Estimates, from a fitted model

ML-estimated highest phonon frequency [cm⁻¹]:
Cu₃AsS₃ 380
Ce₂MgNiO₆ 670
Cd₄As₂Cl₃ 260
Eu₀.₂₅Ba₀.₇₅O₀.₉₆ 260
CaGd4Bi2O10 (space group P-1) 660
KNiNbO₄ 860
Ba₃Fe₄O₉ 740
KErAl2ZnS6 480
MnAg₂GeS₄ 390
Mn₃PO₄F₃ 1000
Ni₃TeW₂O₁₁ 920
K₂BeO₂ 860
Lu₃SbO₇ (space group Fm3̄m) 830
Dy₁.₃₉Ti₂Fe₀.₆₁O₇ 780
TlAl₀.₁₄Ga₀.₈₆O₂ 780
In2Sn 110
Cs₂SnBr₁.₉Cl₄.₁ 300
Li₃NbO₈ 870
Nd₃Si₂Cl₃O₇ 930
K₄ZrS₄ 370
SrTiSb₄Se₄S₅ 340
Ta₂₁S₈ 400
EuSnF₆.₃H₀.₇ (space group P2₁) 1100
V₃Si₃Br₂ 480
Al6Zn0.03Fe0.97 420
Mg₃SeO₆ 850
CsCuF₃ (space group P6₅22) 520
ScSmGe 240
AgTe₂I₉ 180
RbOLiN (space group P2₁/c) 1500
Mg2KIO6 750
RbAuSe₅ 260